## BaMgAlPb₂O₅ (P4̄2m)
ML-r²SCAN results
remark: without LO-TO splitting
highest zone-center phonon: 739 cm-1

## (110) Li₂AuIn surface (F4̄3m)
ML-r²SCAN results
surface energy: 0.8 J/m2

## Ge₁₉Si₈Ga₇₃ amorphous alloy
ML-r2SCAN+D3 results
remark: a learned potential made the glass
formation energy: -0.4 eV/atom

## TlCeCl₄ (C2/c)
ML-HSE06 results
estimated band gap: 4.1 eV

## AlRuIrO6 (P-31c)
ML-HSE06 results
estimated band gap: 0.3 eV

## Ca₄Sb₂Se (Fd3̄m)
ML-HSE06 results
estimated band gap: 1.8 eV

## SrAuSnF₇ (P2/m)
ML-r2SCANh results
remark: without LO-TO splitting
highest zone-center phonon: 599 cm-1

## Ba4BePd7Pb7Au (P4/nmm)
ML-r²SCAN results
resistivity at 300 K: 48 μΩ cm

## CsSbS2 (P2/c)
ML-PBEsol results
bulk modulus: 16 GPa

## MgGa₂O₄ (Ama2)
ML-HSE06 results
electronic permittivity: 3.0

## Ca₁₅TlZnSb₇ (F4̄3m)
ML-HSE06 results
estimated band gap: 0.5 eV

## BiSbTe₃ (P2/m), Pd in an interstitial position (Pdᵢ)
an ML model of the study of a defect (r2SCAN+rVV10, against HSE06's band edges) results
remark: further charges may be stable
defect's formation energy in mid-gap, under the growth that favours it: 1.0 eV